About these data: all values are estimated by a machine-learned model of the named method and are neither calculated nor measured. Some random noise has been added.

Based on ML-predicted r2SCAN, the segregation energy for interstitial molybdenum at the interface of Si (100) with an overlayer of V2H (relaxed from COD 2300580) (remark: an idealized interface) is estimated at -2.7 eV.
The ML-predicted r2SCAN number for the dopant segregation energy (positive if the dopant prefers the semiconductor interior to every interface site) of the manganese interstitial at an interface site in the MoN/Si (100) stack (remark: an idealized interface) is -0.84 eV.
Next is tungsten at an interstitial site at the plane of contact between Y5Ge3 (Mn5Si3 type) and Si (100) (remark: an idealized interface), where ML-predicted r2SCAN puts the interfacial dopant segregation energy at -2.3 eV.
We report the ML-predicted r2SCAN bulk-to-interface segregation energy for an interstitial fluorine atom sitting between the ZrGe2 film and the Ge (100) surface (remark: an idealized interface) as about -1.6 eV.
The interfacial segregation energy (energy at the preferred interface site, taking the semiconductor interior as zero) obtained with ML-predicted r2SCAN for the Zn_i defect at the boundary between Si (111) and a film of Yb (remark: an idealized interface) is about -3.15 eV.
For a substitutional selenium atom at the interface that Si (100) forms with Ga0.9Al0.1O1.5 (remark: an idealized interface; a learned potential made the glass), we find the ML-predicted r2SCAN segregation energy (minimum dopant energy over interface sites minus its energy within the semiconductor) to be -1.3 eV.
The table lists the ML-predicted r2SCAN segregation energy (final minus initial energy as the dopant leaves the semiconductor interior for the best interface site) for interstitial chromium at the buried interface of Ta0.6Si0.4O2.3-covered Si (100) (remark: an idealized interface; a learned potential made the glass) as 0.1 eV.
Density functional theory with ML-predicted r2SCAN puts the bulk-to-interface segregation energy for a single molybdenum interstitial in the interfacial region of Ni5Ga3 (relaxed from COD 1523251)/Si (111) (remark: an idealized interface) at -2.48 eV.
In the case of an interface between Hf5Si3 (Mn5Si3 type) and Si (111) containing a single arsenic atom replacing Si (remark: an idealized interface), the minimum segregation energy (interface minus semiconductor interior, at the most favourable site) from ML-predicted r2SCAN is about -0.91 eV.
Going by ML-predicted r2SCAN, the energy of segregation (dopant at the optimal interface site minus dopant in the semiconductor) for a substitutional carbon atom at the interface between Y0.6B0.4O1.5 and Si (100) (remark: an idealized interface; a learned potential made the glass) should be -1.8 eV.
The best-site segregation energy (interface minus semiconductor interior) that ML-predicted r2SCAN assigns to the Hf_i defect located at the SiGe (100)/VIr (relaxed from COD 2310206) boundary (remark: an idealized interface) is -3.1 eV.
ML-predicted r2SCAN | boron on the Ge sublattice where VGe2 meets Ge (110) (remark: an idealized interface) | segregation energy (energy change on moving the dopant from inside the semiconductor to its most stable interface site) | 0.0 eV
